Estimated by a model fitted to DFT

ML-estimated r²SCAN+rVV10 run on Os(0001) on a Ti2GaC(10-10) substrate finished: W_sep = 2.71 J m-2
ML-estimated r²SCAN+rVV10 run on F-43m GaAs(110) on I-42d MgSiAs2(110) finished: W_sep = 0.91 J m-2
ML-estimated r²SCAN+rVV10 run on tetragonal MoO2(101) on a TiO2(101) [I41/amd] substrate (remark: this method failed a lab check: work of separation) finished: W_sep = 1.69 J m-2
ML-estimated r²SCAN+rVV10 run on K2Se3(010) on a Ca4Bi2O(001) substrate finished: W_sep = 0.74 J m-2
ML-estimated r²SCAN+rVV10 run on Cu2SnTe3(010) on an InN(11-20) substrate (remark: this method failed a lab check: work of separation) finished: W_sep = 0.85 J m-2
ML-estimated r²SCAN+rVV10 run on P6/mmm YSi2(10-11) on R-3m LiRhO2(10-14) (remark: this method failed a lab check: work of separation) finished: W_sep = 2.15 J m-2
ML-estimated r²SCAN+rVV10 run on P63/mmc AuSn(0001) on I4/m Ti4O5(101) finished: W_sep = 2.83 J m-2
ML-estimated r²SCAN+rVV10 run on TiSe2(0001) on a LaMg3(110) substrate finished: W_sep = 1.57 J m-2
ML-estimated r²SCAN+rVV10 run on ThP(100) on a V2Se9(110) substrate (remark: this method failed a lab check: work of separation) finished: W_sep = 1.46 J m-2
ML-estimated r²SCAN+rVV10 run on Co2Al9(001) on a HgI2(001) substrate (remark: this method failed a lab check: work of separation) finished: W_sep = 0.93 J m-2
ML-estimated r²SCAN+rVV10 run on Fm-3m YSe(100) on Pa-3 PtAs2(100) (remark: this method failed a lab check: work of separation) finished: W_sep = 2.1 J m-2
ML-estimated r²SCAN+rVV10 run on Ni3N(0001) on a β-W(111) substrate finished: W_sep = 5.45 J m-2
ML-estimated r²SCAN+rVV10 run on MgCu2(111) on a Pb(100) substrate finished: W_sep = 1.77 J m-2
ML-estimated r²SCAN+rVV10 run on Cmc21 K2S3(110) on Pnma CaH2(011) finished: W_sep = 0.52 J m-2
ML-estimated r²SCAN+rVV10 run on Fd-3m Fe3O4(100) on Fm-3m Rb2Se(110) (remark: this method failed a lab check: work of separation) finished: W_sep = 0.77 J m-2
ML-estimated r²SCAN+rVV10 run on HfB2(10-11) on an Al(110) substrate finished: W_sep = 2.68 J m-2
ML-estimated r²SCAN+rVV10 run on Pt(111)/TiSi(001) interface (remark: this method has passed no lab check, and failed one on pairs that react) finished: W_sep = 4.68 J m-2
ML-estimated r²SCAN+rVV10 run on TiN(100) on a Hf(10-10) substrate finished: W_sep = 2.68 J m-2
ML-estimated r²SCAN+rVV10 run on CoAl(110) on a Bi2In4S9(100) substrate (remark: this method failed a lab check: work of separation) finished: W_sep = 1.25 J m-2
ML-estimated r²SCAN+rVV10 run on tetragonal GeO2(100) on a NdSe2(100) substrate finished: W_sep = 0.76 J m-2
ML-estimated r²SCAN+rVV10 run on ScGe(010) on a RbPrSe2(10-14) substrate (remark: this method failed a lab check: work of separation) finished: W_sep = 0.71 J m-2
ML-estimated r²SCAN+rVV10 run on LiPb(01-12) on a Ti6O(0001) substrate finished: W_sep = 2.26 J m-2
ML-estimated r²SCAN+rVV10 run on Ba2ZrO4(001) on an As2Se3(010) substrate finished: W_sep = 0.45 J m-2
ML-estimated r²SCAN+rVV10 run on CuZn(110) on MgWO4(010) (wolframite structure) (remark: this method failed a lab check: a work of adhesion's change between two substrates) finished: W_sep = 0.54 J m-2